1. Zr2Cu (I4/mcm): ML-r2SCAN meta-GGA bare plasma frequency ωpl 3.22 eV
2. RhNi7Mn4 (P-3m1): ML-r2SCAN meta-GGA bare plasma frequency ωpl 4.33 eV